Estimated by a model fitted to DFT

IrSi(011) (Pnma)/La(100) (Fm-3m) junction by ML-predicted r²SCAN+rVV10 => W_sep 3.32 J/m2
PbTi3O7(100) (P2_1/m)/Bi2O2Te(112) (I4/mmm) junction by ML-predicted r²SCAN+rVV10 => W_sep 0.53 J/m2
TiH2(101) (I4/mmm)/PtCoO2(01-12) (R-3m) junction by ML-predicted r²SCAN+rVV10 => W_sep 2.84 J/m2
FeCo(110) (Pm-3m)/AlGaAs2(112) (P-4m2) [zincblende (110)] junction by ML-predicted r²SCAN+rVV10 (remark: this method failed a lab check: work of separation) => W_sep 2.37 J/m2
ZnGa2Te4(001) (I-4)/GeS(100) (Pnma) junction by ML-predicted r²SCAN+rVV10 => W_sep 0.41 J/m2
Y3Ge5(010) (Fdd2)/CuBS2(101) (I-42d) junction by ML-predicted r²SCAN+rVV10 (remark: this method failed a lab check: work of separation) => W_sep 1.45 J/m2
ZrPtGe(001) (Pnma)/TaS2(0001) (P6_3/mmc) junction by ML-predicted r²SCAN+rVV10 => W_sep 1.35 J/m2
Ta2C(10-10) (P-3m1)/Rh(110) (Fm-3m) junction by ML-predicted r²SCAN+rVV10 => W_sep 6.47 J/m2
Pnma Ru2Si(100) on R-3c PrAlO3(11-20) by ML-predicted r²SCAN+rVV10 (remark: this method failed a lab check: work of separation) => W_sep 1.9 J/m2
NdSe(100) (Fm-3m)/Th(100) (Fm-3m) junction by ML-predicted r²SCAN+rVV10 => W_sep 1.34 J/m2
Os(10-11) (P6_3/mmc)/Ta2AlC(0001) (P6_3/mmc) junction by ML-predicted r²SCAN+rVV10 => W_sep 6.92 J/m2
Nb3B2(110) (P4/mbm)/CaBr2(110) (Pnnm) junction by ML-predicted r²SCAN+rVV10 (remark: this method failed a lab check: work of separation) => W_sep 0.74 J/m2
SrMg(110) (Pm-3m)/SrMg2Sb2(0001) (P-3m1) junction by ML-predicted r²SCAN+rVV10 (remark: this method failed a lab check: work of separation) => W_sep 0.88 J/m2
ThS2(001) (Pnma)/ThSe2(001) (Pnma) junction by ML-predicted r²SCAN+rVV10 => W_sep 1.87 J/m2
NiAl(110) (Pm-3m)/BaWO4(001) (I4_1/a) junction by ML-predicted r²SCAN+rVV10 (remark: this method failed a lab check: work of separation) => W_sep 0.64 J/m2
Pm-3m SrMg(110) on Pm-3m FeNi3(110) by ML-predicted r²SCAN+rVV10 => W_sep 2.65 J/m2
HoRh(100) (Pm-3m)/AgCuS(100) (Cmcm) junction by ML-predicted r²SCAN+rVV10 (remark: this method failed a lab check: work of separation) => W_sep 2.62 J/m2
Co(0001) (P6_3/mmc)/In4Se3(010) (Pnnm) junction by ML-predicted r²SCAN+rVV10 (remark: this method failed a lab check: work of separation) => W_sep 0.87 J/m2
RhSi(110) (P2_13)/Cr(110) (Im-3m) junction by ML-predicted r²SCAN+rVV10 => W_sep 3.75 J/m2
Pt2Ge(10-10) (P-62m)/ZrO2(11-1) (P2_1/c) junction by ML-predicted r²SCAN+rVV10 (remark: this method failed a lab check: work of separation) => W_sep 1.11 J/m2
Y(0001) on MoC(10−11) (tungsten carbide structure) by ML-predicted r²SCAN+rVV10 (remark: this method has passed no lab check, and failed one on pairs that react) => W_sep 3.37 J/m2
PtSi(111) (MnP structure)–Ce(001) interface by ML-predicted r²SCAN+rVV10 (remark: this method has passed no lab check, and failed one on pairs that react) => W_sep 3.36 J/m2
Pm-3m HoHg(111) on P63/mmc Ti2GaC(0001) by ML-predicted r²SCAN+rVV10 => W_sep 3.07 J/m2
TiAl(110) (P4/mmm)/Ni3Sn4(20-1) (C2/m) junction by ML-predicted r²SCAN+rVV10 => W_sep 2.66 J/m2
TaAs(001) (I4_1md)/YNi2(110) (Fd-3m) junction by ML-predicted r²SCAN+rVV10 => W_sep 4.6 J/m2
Fm-3m KF(100) on Pnma SrZrO3(010) by ML-predicted r²SCAN+rVV10 => W_sep 0.77 J/m2
GaF3(01-12) (R-3c)/SmSF(001) (P4/nmm) junction by ML-predicted r²SCAN+rVV10 => W_sep 0.64 J/m2
Co2MnGe(100) (Fm-3m)/V3B4(001) (Immm) junction by ML-predicted r²SCAN+rVV10 => W_sep 5.19 J/m2
V(110) (Im-3m)/NbPd3(001) (I4/mmm) junction by ML-predicted r²SCAN+rVV10 => W_sep 5.02 J/m2
YB2(10-11) (P6/mmm)/NdPt2(110) (Fd-3m) junction by ML-predicted r²SCAN+rVV10 => W_sep 3.02 J/m2
Er(0001) (P6_3/mmc)/IrO2(110) (P4_2/mnm) junction by ML-predicted r²SCAN+rVV10 => W_sep 5.91 J/m2
HoRh(110) (Pm-3m)/MgAu(110) (Pm-3m) junction by ML-predicted r²SCAN+rVV10 => W_sep 2.47 J/m2